Machine-learning estimates, not calculations

monoclinic ZrO2 (P21/c), Be on Zr's site next to W on Zr's site; estimated HSE06 (remark: shallow levels aren't counted); transition level above valence band (0/-1) 3.47 eV
aluminium nitride, pair made of P incorporated on the Al sublattice and Zn incorporated on the Al sublattice; estimated HSE06; binding energy (positive if they attract) (Fermi level at the conduction band's bottom) -0.63 eV
α-quartz silicon(IV) oxide, pair made of As incorporated on the Si sublattice and Se incorporated on the O sublattice; ML-predicted HSE06; binding energy (positive if they attract) (Fermi level at the conduction band's bottom) 1.16 eV
zirconium(IV) silicate (I41/amd, tetragonal), pair made of C incorporated on the Si sublattice and the Zr vacancy; estimated HSE06; binding energy (positive if they attract) (C_Si(0) + v_Zr(-1) → C_Si–v_Zr(-1)) 1.23 eV
zinc monoxide, Zn-vacancy-assisted migration of Zn-site B, -1 charge state; ML-predicted r²SCAN; migration barrier 2 eV
gallium monoarsenide, pair made of Fe incorporated on the Ga sublattice and the As self-interstitial; surrogate HSE06; binding energy (positive if they attract) (Fe_Ga(0) + As_i(+2) → Fe_Ga–As_i(+2)) 0.81 eV
rutile tin(IV) oxide, pair made of Ca incorporated on the Sn sublattice and Ga incorporated on the Sn sublattice; estimated HSE06 (remark: shallow levels aren't counted); transition level above valence band (0/-1) 0.98 eV
4H-carborundum (P63mc, hexagonal), Si-vacancy-assisted migration of Si-site Y, +3 charge state; estimated HSE06; migration barrier 5.13 eV
beta-trisilicon tetranitride, pair made of Li incorporated on the Si sublattice and Y incorporated on the Si sublattice; surrogate HSE06 (remark: shallow levels aren't counted); transition level above valence band (0/-1) 1.04 eV
diamond-cubic carbon (Fd-3m, cubic), interstitial Zn diffusion, +2 charge state; surrogate r²SCAN; migration barrier 1.51 eV
magnesium monoxide, interstitial N diffusion, +3 charge state; surrogate r²SCAN; migration barrier 1.42 eV
2H-tungsten(IV) selenide, pair made of Ge incorporated on the W sublattice and C in an interstitial position; estimated HSE06; binding energy (positive if they attract) (Ge_W(-1) + C_i(+2) → Ge_W–C_i(+1)) 1.51 eV
indium monophosphide, pair made of Al incorporated on the In sublattice and K in an interstitial position; ML-predicted HSE06; binding energy (positive if they attract) (Al_In(0) + K_i(+1) → Al_In–K_i(+1)) 0.01 eV
zinc blende SiGe, pair made of As incorporated on the Si sublattice and La incorporated on the Si sublattice, modeled as an ordered alloy; surrogate HSE06 (remark: shallow levels aren't counted); transition level below conduction band (+1/0) 0.89 eV
zinc telluride, interstitial Ge diffusion, neutral; ML-r²SCAN; migration barrier 0.56 eV
cubic zinc monosulfide, pair made of Sn incorporated on the Zn sublattice and the Zn vacancy; ML-predicted HSE06 (remark: shallow levels aren't counted); transition level below conduction band (+2/0) 3.09 eV
gallium mononitride, pair made of Fe incorporated on the Ga sublattice and Mn incorporated on the Ga sublattice; ML-predicted HSE06 (remark: shallow levels aren't counted); transition level above valence band (0/-1) 1.59 eV
anatase (titanium(IV) oxide), pair made of C in an interstitial position and Cu in an interstitial position; ML-HSE06; binding energy (positive if they attract) (C_i(+4) + Cu_i(+1) → C_i–Cu_i(+5)) -0.01 eV
alpha-tin(II) oxide, pair made of Be incorporated on the Sn sublattice and F incorporated on the O sublattice; surrogate HSE06; binding energy (positive if they attract) (Be_Sn(-2) + F_O(+1) → Be_Sn–F_O(-1)) 0.73 eV
β-gallium sesquioxide (C2/m, monoclinic), pair made of Te incorporated on the O sublattice and Zn incorporated on the Ga sublattice; ML-estimated HSE06; binding energy (positive if they attract) (Te_O(0) + Zn_Ga(-1) → Te_O–Zn_Ga(-1)) 0.32 eV
monoclinic hafnium(IV) oxide, pair made of As incorporated on the O sublattice and the Hf vacancy; ML-predicted HSE06; binding energy (positive if they attract) (As_O(+2) + v_Hf(-1) → As_O–v_Hf(+1)) 7.28 eV
elemental silicon, pair made of Mg at a substitutional site and Fe in an interstitial position; ML-predicted HSE06; binding energy (positive if they attract) (Fermi level at the valence band's top) 1.16 eV
boron nitride (F-43m, cubic), pair made of F incorporated on the N sublattice and Ti incorporated on the B sublattice; surrogate HSE06; binding energy (positive if they attract) (F_N(-1) + Ti_B(-1) → F_N–Ti_B(-2)) 3.33 eV
hafnium zirconate (Pc, monoclinic), pair made of Ca incorporated on the Hf sublattice and Cu in an interstitial position, modeled as an ordered alloy; estimated HSE06; binding energy (positive if they attract) (between neutral defects) 6.12 eV
Y3Al5O12 (Ia-3d), Se migration by the interstitial mechanism, garnet, charge -2; ML-estimated r²SCAN; migration barrier 1.12 eV
quartz-type germanium(IV) oxide, pair made of Cl incorporated on the O sublattice and La incorporated on the Ge sublattice; ML-estimated HSE06 (remark: shallow levels aren't counted); transition level above valence band (+3/+2) 0.18 eV
theta-Al2O3 (C2/m), Al on O's site next to interstitial Fe; ML-HSE06; binding energy (positive if they attract) (Al_O(0) + Fe_i(+1) → Al_O–Fe_i(+1)) 1.72 eV
tetragonal strontium titanium trioxide (I4/mcm, tetragonal), pair made of Be incorporated on the Sr sublattice and K in an interstitial position; ML-HSE06; binding energy (positive if they attract) (between neutral defects) 0.54 eV
sinoite (disilicon dinitride oxide), pair made of As incorporated on the O sublattice and C incorporated on the Si sublattice; estimated HSE06; binding energy (positive if they attract) (As_O(+1) + C_Si(0) → As_O–C_Si(+1)) 2.06 eV
Cu2O (Pn-3m), F on O's site next to interstitial Cu; ML-HSE06 (remark: shallow levels aren't counted); transition level above valence band (+1/0) 0.03 eV
LiTaO3 (R3c), Ge migration by the interstitial mechanism, rhombohedral, charge +4; ML-r²SCAN; migration barrier 2.35 eV
diamond-cubic Ge (Fd-3m), In on Ge's site next to Si on Ge's site; ML-predicted HSE06; binding energy (positive if they attract) (Fermi level at the conduction band's bottom) 0 eV